Machine-learning estimates (not simulated directly)

Al2 C9 O4 Pd9 (space group P3m1) / ML-r2SCAN+rVV10 / estimated energy gap 0.00 eV
Ag1 Np1 O6 Sr2 (space group C2/m) / ML-r2SCAN meta-GGA / hole effective mass mh* 2.40 m_e
crystalline Mo3Ti/amorphous HfO2, with 7 O/nm² at the interface / ML-r2SCAN meta-GGA (remark: a learned potential made the glass) / unrelaxed Wad 2.94 J m-2
Ba3 Mg1 S3 Se2(10-10) slab (space group P63/m) / ML-r2SCAN meta-GGA / ionization potential 3.65 eV
Al9 Mn2 Y5 (space group P4/nmm), Al/Mn site exchange, charge: 0 / ML-r2SCAN meta-GGA / antisite pair formation energy (nearby sites) 0.53 eV
(HfO2)0.64(ZnO)0.36 glass / ML-r2SCAN meta-GGA (remark: a learned potential made the glass) / static dielectric constant 18.0
IrGa on Ga2AsSb(001) / ML-r2SCAN meta-GGA / interface energy per unit area 0.61 J m-2
ordered W0.25Mo0.75O3 (space group P2) / ML-r2SCAN meta-GGA / K0 43.9 GPa
K3 Nb2 O8 Rb3 (space group Imm2) / ML-r2SCAN meta-GGA / hole effective mass mh* 11.2 m_e
Ca1 Ga2 Li2 O6 (space group P21) / ML-HSE06 with spin-orbit coupling where it matters / effective mass of electrons 0.78 m_e
crystalline W3HfN4 on amorphous ZrO2 with 2 O/nm² between them / ML-r2SCAN meta-GGA (remark: a learned potential made the glass) / unrelaxed Wad 3.91 J m-2
Pb(001) in contact with PbWO4(101) / ML-r2SCAN+rVV10 with HSE06 band edges / Schottky barrier to the conduction band 1.84 eV
Ag1 Au2 In1(001) slab (space group I-4m2) / ML-r2SCAN meta-GGA / vacuum work function 4.43 eV
CaTiTeO6 (space group P312), I on O's site / ML-HSE06 hybrid DFT (remark: further charges may be stable) / trap level Et − Ev (+/0) 3.51 eV
ZnTe/InP heterostructure grown on GaSb(001) / ML-HSE06 + SOC (remark: this method failed a lab check) / ΔEv (ZnTe relative to InP) 0.18 eV
GaTlF6 (space group R-3) / ML-DD-RSH-CAM with spin-orbit coupling / estimated energy gap 8.16 eV
Au1 Ca4 Gd1 Pt2 (space group P-6) / ML-r2SCAN meta-GGA / elastic shear modulus 19.5 GPa
Ta(110) in contact with Zr-terminated Zr2SnC(0001) / ML-r2SCAN+rVV10 (remark: this method failed a lab check) / work of separation 4.32 J m-2
K2 O2 (space group P-62m), absolute temperature 300 K / ML-r2SCAN meta-GGA / phonon thermal conductivity of the isotopically pure crystal 2.81 W/m-K
Li5 S2 (space group Cmcm), Li/S site exchange, charge: 0 / ML-r2SCAN meta-GGA / antisite pair formation energy (nearby sites) 3.41 eV
Ge4As22Te74 glass (at.%) / ML-r2SCAN+rVV10 (remark: a learned potential made the glass) / density 5.50 g/cm³
Cu1 Ho1 S2 (space group Pnma), sulfur diffusing interstitially, path: the easiest / ML-r2SCAN+rVV10 on a learned potential's paths / migration energy barrier 0.57 eV
film of CdCN2(11-20) on rhombohedral LaAlO3(01-12) / ML-r2SCAN+rVV10 with HSE06 band edges / ΔEv (CdCN2 relative to LaAlO3) 0.75 eV
In0.5Ga0.5As/ZnSe heterostructure grown on GaAs(001) / ML-HSE06 + SOC (remark: this method failed a lab check) / ΔEv (In0.5Ga0.5As relative to ZnSe) 1.08 eV
Ge4 O14 Sr3 Zn3(001) slab (space group P1) / ML-r2SCAN meta-GGA / γ_surf 0.91 J m-2
Li2 O2 Pd1 (space group Immm), Zn_Li defect / ML-HSE06 hybrid DFT (remark: further charges may be stable) / trap level Et − Ev (+/0) 2.28 eV
Co1 Cs2 P2 S6 (space group P21/c) / ML-r2SCAN+rVV10 (remark: without LO-TO splitting) / highest Γ-point phonon frequency 622 cm^-1
Al3 Au2 Sc3 (space group P-62m) / ML-r2SCAN meta-GGA / plasma energy 4.20 eV
a-Ta-La-Si-O (cation ratio Ta:La:Si = 44:29:27) / ML-r2SCAN meta-GGA (remark: a learned potential made the glass) / formation energy per atom (ΔEf) -3.20 eV atom⁻¹
Au1 Ba3 Ge6 In1 Pd19 (space group Immm) / ML-r2SCAN meta-GGA / estimated energy gap 0.00 eV
Al5 As3 S3 (space group Cm) / ML-r2SCAN meta-GGA / hole effective mass mh* 0.81 m_e
amorphous Ga41Sn8Ge6Se45 / ML-r2SCAN+rVV10 (remark: a learned potential made the glass) / formation energy per atom (E_form) -0.43 eV atom⁻¹